Estimates, from a fitted model

compound | ML-estimated band gap [eV]
CuI2 (cupric iodide): 1.48
CaK2Br4: 6.43
In2O12Te3: 3.04
Ru0.92Ge0.08S2: 1.37
GeAs2Se6: 1.66
K0.5GeSr1.15Ba0.6S4: 3.25
LaNiClO2: 3.15
RbMg4Ga5S12: 3.40
monoclinic P0.06As8.94Pb7S20 (P21): 1.87
Li1.98Ag0.02CdSiS4: 3.64
RbBaPS4: 3.94
CdS0.98Se0.02: 2.39
Co1.2Sb0.8Te3O8: 3.03
NaBi0.99Sb0.01Se2: 0.61
MgSnP2: 1.92
CaTiS3: 0.78